Estimated by a model fitted to DFT

hexagonal Ti2GaC (0001) grown on L12 HfIr3 (111)
functional: estimated r2SCAN+rVV10
work of separation: 5.5 J/m²

aragonite-type LaBO3 (101) grown on rhombohedral Ba2BiSbO6 (11-20)
functional: estimated r2SCAN+rVV10
work of separation: 0.8 J/m²

P63/mmc Ti3AlC2(0001) on Fm-3m PtSn2(111)
functional: estimated r2SCAN+rVV10
work of separation: 2.8 J/m²

Pm-3m FeNi3(100) on P63/mmc Ho(0001)
functional: estimated r2SCAN+rVV10
work of separation: 4 J/m²

I4/mmm HfH2(112) on P4/nmm Ba2OTe(001)
functional: estimated r2SCAN+rVV10
remark: this method failed a lab check: work of separation
work of separation: 0.9 J/m²

P63/mcm Y5Ge3(0001) on Fddd TiGe2(001)
functional: estimated r2SCAN+rVV10
work of separation: 2.5 J/m²

CsCl-type TmTl (111) grown on rhombohedral Ba2PCl (0001)
functional: estimated r2SCAN+rVV10
remark: this method failed a lab check: work of separation
work of separation: 0.9 J/m²

Ca (001) in contact with TiSi (210) (FeB structure)
functional: estimated r2SCAN+rVV10
remark: this method has passed no lab check, and failed one on pairs that react
work of separation: 1.8 J/m²